# Estimates from a network trained on simulations for real and hypothetical materials

[ML-r²SCAN] Lu4AsS3 [I4/mmm]: least unscreened plasma energy over polarisations = 5.55 eV
[ML-r2SCAN+rVV10] triclinic C₃H₄RbN₉O₃ [P1̄, no. 2]: electron density of states mass = 12.5 m_e
[ML-r2SCAN+rVV10 and r2SCAN] rhombohedral RbYSe₂ [R3̄m, no. 166]: strongest infrared line = 151 cm-1
[ML-r²SCAN] rhombohedral La₂Ir₃Ga [R3̄m, no. 166]: interband ε2 (1.5 eV) = 30.2